Machine-learning estimates, not calculations

RuAl(100)/V5Si3(100); ML-r2SCAN+rVV10; W_sep 6 J/m²
Cr3C(001)/Ni2In3(10-10); ML-r2SCAN+rVV10; W_sep 3.8 J/m²
Cu3Ge(100)/BaSnO3(110); ML-r2SCAN+rVV10 (remark: this method failed a lab check: work of separation); W_sep 1.2 J/m²
Co2MnSn(110)/Cs2O(10-14); ML-r2SCAN+rVV10 (remark: this method failed a lab check: work of separation); W_sep 0.9 J/m²
WSi2(101)/cubic C(110); ML-r2SCAN+rVV10 (remark: this method failed a lab check: work of separation); W_sep 4 J/m²
P63/mmc ScAl3C3(0001) on R-3m Sr2NBr(0001); ML-r2SCAN+rVV10; W_sep 0.7 J/m²
P63/mmc Pt2Si3(10-10) on Pm-3m TiIr3(100); ML-r2SCAN+rVV10; W_sep 4.3 J/m²
Ni2In3(01-11)/Cu2GeSe3(010); ML-r2SCAN+rVV10 (remark: this method failed a lab check: work of separation); W_sep 1.2 J/m²